Machine-learning estimates for real and hypothetical materials

1. Ni8Pb (P-6m2): ML-DFT-r2SCAN imaginary part of the interband dielectric function at 5 eV 6.68
2. Ba44Sc7AlGa15Au6 (P4/mmm): ML-DFT-r2SCAN imaginary part of the interband dielectric function at 5 eV 3.46
3. Sc₆MgAl₃ (P2₁/m, No. 11): ML-DFT-r2SCAN imaginary part of the interband dielectric function at 5 eV 6.46
4. Co3NiAs12 (R-3): ML-DFT-r2SCAN imaginary part of the interband dielectric function at 5 eV 11.2